Estimates for ideal, clean interfaces

At the estimated r2SCAN+rVV10 level, triclinic HfZrO4(001) [baddeleyite (001)] covered by Ti5Si3(10-10) (remark: this method failed a lab check: work of separation) shows a work of separation of 2.6 J/m².